Surrogate-model predictions

Compound; Space group; System; Functional; Remark; Result
zinc blende boron monoarsenide; -; La–vacancy pair moving on the B sublattice, q=-1; surrogate HSE06 hybrid DFT; -; migration barrier 3.9 eV
fcc copper; -; H–vacancy pair moving on the Cu sublattice; estimated r2SCAN meta-GGA; -; migration barrier 0.58 eV
4H-carborundum; -; Sn–vacancy pair moving on the C sublattice, q=-1; surrogate r2SCAN meta-GGA; -; migration barrier 4.17 eV
ordered Hf0.5Zr0.5O2; No. 7; La_{Hf}–Sc_{Zr} pair, ordered alloy structure; ML-HSE06 hybrid DFT; shallow levels aren't counted; transition level ε(+2/+1) measured from the VBM 0.45 eV
monoclinic hafnium dioxide; No. 14; Br_{O}–W_{Hf} pair; ML-HSE06 hybrid DFT; shallow levels aren't counted; transition level ε(+2/+1) measured down from the CBM 2.61 eV
monoclinic zirconium oxide; -; Cu_{i}–H_{i} pair; surrogate HSE06 hybrid DFT; -; pairing energy (neutral pair from neutral constituents, energy released on pairing) 2.51 eV
zircon (ZrSiO4); -; La_{Zr}–Zn_{Zr} pair; ML-predicted HSE06 hybrid DFT; shallow levels aren't counted; transition level ε(0/-1) measured from the VBM 0.75 eV
bixbyite indium sesquioxide; -; Mg_{In}–Na_{In} pair; surrogate HSE06 hybrid DFT; -; pairing energy (neutral pair from neutral constituents, energy released on pairing) 1.22 eV
wurtzite gallium(III) nitride; -; Te_{N}–Te_{N} pair; estimated HSE06 hybrid DFT; -; pairing energy ((Te_{N}–Te_{N})[+3] formed from Te_{N}[+1] + Te_{N}[+2], energy released on pairing) -0.45 eV
bixbyite yttrium(III) oxide; -; N diffusing interstitially, q=+3; surrogate HSE06 hybrid DFT; -; migration barrier 1.06 eV
β-Ga2O3; C2/m; C on O's site next to a vacancy of Ga; ML-HSE06 hybrid DFT; -; pairing energy ((C_{O}–V_{Ga})[-3] formed from C_{O}[0] + V_{Ga}[-3], energy released on pairing) 0.29 eV
germanium-I; -; Ag_{Ge}–Al_{Ge} pair; ML-predicted HSE06 hybrid DFT; -; pairing energy (neutral pair from neutral constituents, energy released on pairing) 0.6 eV
boron nitride; No. 216; C_{B}–Ta_{B} pair; surrogate HSE06 hybrid DFT; -; pairing energy ((C_{B}–Ta_{B})[+1] formed from C_{B}[+1] + Ta_{B}[0], energy released on pairing) 0.75 eV
B4 zinc(II) oxide; -; Fe_{Zn}–Cl_{i} pair; ML-estimated HSE06 hybrid DFT; -; pairing energy ((Fe_{Zn}–Cl_{i})[+1] formed from Fe_{Zn}[0] + Cl_{i}[+1], energy released on pairing) 0.38 eV
diamond (carbon); -; O interstitial adjacent to a vanadium interstitial; surrogate HSE06 hybrid DFT; -; pairing energy ((O_{i}–vanadium_{i})[-1] formed from O_{i}[-2] + vanadium_{i}[+1], energy released on pairing) 4.31 eV
2H-aluminium nitride; -; La_{Al}–Sr_{Al} pair; ML-HSE06 hybrid DFT; shallow levels aren't counted; transition level ε(+2/+1) measured from the VBM 0.22 eV
argutite (germanium oxide); -; Na_{Ge}–Sn_{Ge} pair; estimated HSE06 hybrid DFT; shallow levels aren't counted; transition level ε(0/-1) measured from the VBM 0.81 eV
2H-tungsten(IV) selenide; No. 194; Cl_{Se}–S_{Se} pair; ML-HSE06 hybrid DFT; -; pairing energy ((Cl_{Se}–S_{Se})[0] formed from Cl_{Se}[0] + S_{Se}[0], energy released on pairing) 0.06 eV
Al2O3; R-3c; Nb migration by the vacancy mechanism, corundum, on Al's site, paired with a vacancy of Al, charge -1; estimated r2SCAN meta-GGA; -; migration barrier 2.8 eV
rutile SnO2; P42/mnm; As on O's site next to interstitial K; ML-estimated HSE06 hybrid DFT; shallow levels aren't counted; transition level ε(+1/0) measured from the VBM 1.79 eV
beta-trisilicon tetranitride; -; P_{N}–Sn_{Si} pair; ML-estimated HSE06 hybrid DFT; -; pairing energy ((P_{N}–Sn_{Si})[-2] formed from P_{N}[0] + Sn_{Si}[-2], energy released on pairing) 0.76 eV
tetragonal stannous oxide; -; Hf diffusing interstitially, q=+3; ML-HSE06 hybrid DFT; -; migration barrier 1.32 eV
alpha-quartz SiO2; P3221; Li on Si's site next to interstitial N; ML-estimated HSE06 hybrid DFT; -; pairing energy (neutral pair from neutral constituents, energy released on pairing) 4.76 eV
zinc blende ZnS; -; Zr diffusing interstitially, q=+1; estimated HSE06 hybrid DFT; -; migration barrier 1.55 eV
ordered zinc blende Si0.5Ge0.5; -; Al diffusing interstitially, q=-1; ML-predicted r2SCAN meta-GGA; -; migration barrier 0.99 eV
2H-MoS2; P63/mmc; Al on Mo's site next to interstitial H; ML-predicted HSE06 hybrid DFT; -; pairing energy (neutral pair from neutral constituents, energy released on pairing) 1.78 eV
cuprite dicopper oxide; -; Mn diffusing interstitially, q=+3; estimated r2SCAN meta-GGA; -; migration barrier 0.65 eV